the hafnium titanium nitride HfTi2N3 (space group Cmmm, #65) was studied in ML-r²SCAN, where its shear modulus equals 182 GPa.

Te12(VF4)(RhO4)(SO4)10 (space group P2, #3) was studied in ML-GW (G0W0@HSE06), where its predicted band gap equals 4.0 eV.

A zinc-site vacancy (VZn) in ordered Zn0.5Mg0.5Te (space group Pmn21, #31) (at the defect's most favorable μ limit) was studied in ML-r²SCAN+rVV10 with HSE06 band edges (remark: further charges may be stable), where its formation energy with Fermi level in mid gap equals 0.7 eV.

ZnS(0001)A [P63mc] on a BaZnO2(10-10) [P3121] substrate was studied in ML-r²SCAN+rVV10 (remark: this method failed a lab check), where its work of separation equals 1.6 J/m².